Calculated results with some random noise added

Within approximate HSE06, Ti substituting for Al adjacent to the Li-on-Al substitution in wurtzite AlN [P63mc] is found to have a position of the -1/-2 level above the VBM of 4.48 eV.
Sc on Hf's site next to interstitial Cu in monoclinic HfO2 [P21/c] was studied in approximate HSE06, where its ε(+1/0) above the valence band maximum equals 2.65 eV.
The 1NN complex of the C monovacancy with a vacant C site in 4H-SiC [P63mc] was studied in approximate HSE06, where its energy of the 0/-1 transition above the valence band top equals 2.5 eV.
The first-neighbour pair formed by an extra Ga atom between lattice sites and Sc occupying one Ga site in wurtzite GaN was studied in approximate HSE06 (remark: Sc_Ga–Ga_i(+3) has rearranged away from the named sites; Sc_Ga–Ga_i(+1) has rearranged away from the named sites), where its transition level for +3/+1 relative to the VBM equals 1.96 eV.